Neural-network predictions for possibly hypothetical materials (not simulated directly).

1L gallium telluride supported on niobium disulfide; ML-r²SCAN+rVV10; rigid work of separation 0.29 J/m2
Cr6C5N (P-62m), (10-10) surface; ML-r2SCAN meta-GGA; work function Φ 4.68 eV
Sc<sub>7</sub>Cl<sub>10</sub> (Cc, monoclinic); ML-r2SCAN meta-GGA; effective mass of a hole (m*<sub>h</sub>) 8.4 m₀
GeSmY6 (#65); ML-r2SCAN meta-GGA; rigidity modulus 27.6 GPa
DySe<sub>2</sub> (P4/nmm, tetragonal); ML-r2SCAN meta-GGA; ω<sub>p</sub> 5.56 eV
Mg3Si12Sn3As16 (P2/m); ML-r2SCAN meta-GGA; bulk modulus B 35.6 GPa
hcp Mo, dilute-limit Mn incorporation; ML-r2SCAN meta-GGA; solution energy E<sub>sol</sub> (elemental solute reference) 0.28 eV
Sc<sub>2</sub>TiIn (Cmcm, orthorhombic); ML-r2SCAN meta-GGA; rigidity modulus 43.3 GPa
AgZn<sub>2</sub>GaS<sub>4</sub> (Pmn2<sub>1</sub>, orthorhombic), Ga on the Zn site (GaZn); ML-HSE06 hybrid DFT (remark: further charges may be stable); transition level ε(+/0) measured from the VBM 2.78 eV
IrTi/amorphous alumina; ML-r2SCAN meta-GGA (remark: a learned potential made the glass; this method failed a lab check); metal gate effective work function 4.01 eV
CaLaN (P3m1, trigonal); ML-r²SCAN+rVV10; predicted energy band gap 0.00 eV
amorphous Si57Y29C14 oxide; ML-r2SCAN meta-GGA (remark: a learned potential made the glass); static relative permittivity 7.5
Cs2Ag2ZrO4 (C222); ML-r²SCAN+rVV10; effective mass of electrons 0.69 m₀
cubic cadmium selenide (110)/cubic aluminum arsenide (110) interface; ML-r²SCAN+rVV10 with HSE06 band edges; VBM of CdSe relative to AlAs -0.55 eV
1L bismuth oxychloride supported on Pt<sub>3</sub>Sn (111); ML-r²SCAN+rVV10 with HSE06 band edges (remark: this method failed a lab check); n-SBH 0.28 eV
BaCuSbSe<sub>3</sub> (010) (Pbam, orthorhombic); ML-r2SCAN meta-GGA; surface energy per unit area 0.37 J/m2
Mg<sub>2</sub>Rh<sub>2</sub>Ge<sub>3</sub> (C2/m, monoclinic); ML-r2SCAN meta-GGA; rigidity modulus 46.8 GPa
crystalline Ir<sub>3</sub>Ag/amorphous hafnium silicate; ML-r2SCAN meta-GGA (remark: a learned potential made the glass; this method failed a lab check); metal gate effective work function 5.14 eV
LaPb<sub>3</sub>–InGaAs<sub>2</sub> (001) interface; ML-r2SCAN meta-GGA; γ<sub>int</sub> -0.15 J/m2
Mg<sub>2</sub>AgSi (P4/mmm, tetragonal); ML-r2SCAN meta-GGA; predicted energy band gap 0.00 eV
Zn<sub>2</sub>SnO<sub>4</sub> (Imma, orthorhombic), Al on the Zn site (AlZn); ML-HSE06 hybrid DFT (remark: further charges may be stable); transition level ε(+/0) measured from the VBM 2.81 eV
Nb(110) on Al2SiO5(001) (andalusite structure); ML-r²SCAN+rVV10 (remark: this method failed a lab check); interface separation energy 1.52 J/m2
amorphous Ta<sub>2</sub>O<sub>5</sub>-SiO<sub>2</sub>-La<sub>2</sub>O<sub>3</sub>-HfO<sub>2</sub> (molar ratio 40.9:34.6:16.5:7.9); ML-r2SCAN meta-GGA (remark: a learned potential made the glass); static relative permittivity 15.4
Sc<sub>7</sub>Rh<sub>2</sub>S<sub>2</sub> (021) (Imm2, orthorhombic); ML-r2SCAN meta-GGA; work function Φ 3.28 eV
Mg<sub>2</sub>Ge<sub>3</sub>O<sub>8</sub> (C2/m, monoclinic), N on the O site (NO), in the growth regime where the defect forms most readily; ML-r²SCAN with HSE06 band edges (remark: further charges may be stable); defect formation energy E^f for a mid-gap Fermi level 2.81 eV
K6Mn2V4O15 (P2/c); ML-HSE06 hybrid DFT; predicted energy band gap 3.47 eV
Rh<sub>2</sub>Ga<sub>5</sub> (11-1) (C2/m, monoclinic); ML-r²SCAN+rVV10; work function Φ 4.37 eV
MgGeO<sub>3</sub> (R3c, rhombohedral), O self-interstitial (O<sub>i</sub>); ML-HSE06 hybrid DFT (remark: further charges may be stable); transition level ε(+/0) measured from the VBM 1.14 eV
AgAuInGaTe<sub>4</sub> (I-4, tetragonal); ML-r²SCAN and r²SCAN+rVV10; static dielectric constant κ 16.1
Ti<sub>2</sub>Ga–6H-SiC (0001) interface; ML-r2SCAN meta-GGA; γ<sub>int</sub> 1.18 J/m2
pyrochlore La<sub>2</sub>Ce<sub>2</sub>O<sub>7</sub>; ML-HSE06 hybrid DFT; high-frequency dielectric constant 4.47
Tl<sub>6</sub>PoO<sub>6</sub> (0001) (R-3, rhombohedral); ML-r2SCAN meta-GGA; surface energy per unit area 0.10 J/m2